Machine-learning estimates, not calculations

Compound & Space group & Case & Method & Result \\
\hline
diamond cubic Si & Fd-3m & Bi on Si's site next to interstitial vanadium (V, which isn't a vacancy) & surrogate hybrid DFT (HSE06) & E_bind (energy released on pairing) for (Bi_Si–vanadium_i)^{×} formed from Bi_Si^{×} + vanadium_i^{×} 0.55 eV \\
bixbyite In2O3 & - & W at an In site paired with a Be_i interstitial & ML-HSE06 & binding energy (positive if they attract) (W_In(+3) + Be_i(+2) + 2 e⁻ → W_In–Be_i(+3)) -0.73 eV \\
quartz-type GeO2 & - & Mg_Ge substitution beside a Cl_O substitution & ML-predicted HSE06 & pair binding energy at total charge -1 2.49 eV \\
anatase TiO2 & - & interstitial Cl beside substitutional Be on the Ti sublattice & estimated HSE06 & stabilization energy of the pair in Be_Ti(-2) + Cl_i(0) → Be_Ti–Cl_i(-2) 0.86 eV \\